# Learned estimates of DFT results for known or invented materials

crystal  method  remark  n-SBH [eV]
single-layer arsenene on a NiSi2(111) electrode  ML-r2SCAN+rVV10 with HSE06 band edges  this method failed a lab check  0.75
single-layer GeS on a Cu(110) electrode  ML-r2SCAN+rVV10 with HSE06 band edges  this method failed a lab check  0.91
single-layer ZrS3 on a Cu(110) electrode  ML-r2SCAN+rVV10 with HSE06 band edges  this method failed a lab check  0.22
single-layer TiS3 on a Rh(111) electrode  ML-r2SCAN+rVV10 with HSE06 band edges  this method failed a lab check  0.21
monolayer BiOI on Ag(100)  ML-r2SCAN+rVV10 with HSE06 band edges  this method failed a lab check  -0.57
single-layer BiOCl on a Rh(110) electrode  ML-r2SCAN+rVV10 with HSE06 band edges  this method failed a lab check  -0.22
single-layer h-BN on a TiSe2 electrode  ML-r2SCAN+rVV10 with HSE06 band edges  this method failed a lab check  3.99
single-layer TiS3 on a Pt(100) electrode  ML-r2SCAN+rVV10 with HSE06 band edges  this method failed a lab check  0.18
monolayer BiOBr on Sn(101)  ML-r2SCAN+rVV10 with HSE06 band edges  this method failed a lab check  -0.35
single-layer BiOBr on a ZrTe2 electrode  ML-r2SCAN+rVV10 with HSE06 band edges  this method failed a lab check  0.13
single-layer MoS2 on a Hf(10-10) electrode  ML-r2SCAN+rVV10 with HSE06 band edges  this method failed a lab check  0.98
single-layer MoTe2 on a Nb2CS2 electrode  ML-r2SCAN+rVV10 with HSE06 band edges  this method failed a lab check  1.39